Compound, Symmetry, Case, Functional, Remark, Result
monolayer GaS on Sc(0001), -, -, ML-r²SCAN+rVV10, -, energy per unit area to separate the interface into unrelaxed slabs 5.98 J m-2
Nb3V3Si2, R32, (21-31) face, an ML model of the study of adsorption in HSE06 (starting from r²SCAN's structures), -, S adsorption energy (HSE06) -3.54 eV
KMgH3(100) [Pm-3m] with a NbSe2(0001) [P63/mmc] overlayer, -, -, ML-r²SCAN+rVV10 with HSE06 band edges, this method failed a lab check, Ec − EF at the interface 3.31 eV
Ti9Mo3Ir5Rh2, C2/m, -, ML-r2SCAN, -, modulus of elasticity in shear 105 GPa
Cd0.5Mg0.5S0.9375Se0.0625/GaAs0.5625P0.4375 on GaAs(110), -, -, ML-HSE06 + spin-orbit coupling, this method failed a lab check, valence band offset ΔEv (positive if lower in GaAs0.5625P0.4375) -1.68 eV
Y8PdAg2, C2/m, -, ML-r2SCAN, -, free-carrier plasma frequency 1.79 eV
CeAu4Mg2, I4/mmm, (100) surface, ML-r2SCAN, -, work function 3.85 eV
RbInW2O8, P-3m1, -, ML-r2SCAN, without LO-TO splitting, top zone-centre optical mode 1027 1/cm